{"formula": "cubic Ca2H6Ru", "sg": "Fm-3m", "xc": "ML-G0W0 with spin-orbit coupling", "predicted band gap [eV]": 4.4}
{"formula": "CdSiN2", "sg": "P41212", "xc": "ML-r2SCAN+rVV10", "enthalpy of formation [eV per atom]": -0.7}
{"formula": "triclinic CuP10", "sg": "P-1", "case": "vacancy on the P sublattice", "xc": "ML-r2SCAN+rVV10 with HSE06 band edges", "remark": "further charges may be stable", "(0/-1) thermodynamic transition level above the valence band edge [eV]": 0.6}
{"formula": "In on β-Ga2O3(100)", "xc": "ML-r²SCAN", "interfacial energy per unit area (γ_int) [J m-2]": 0.7}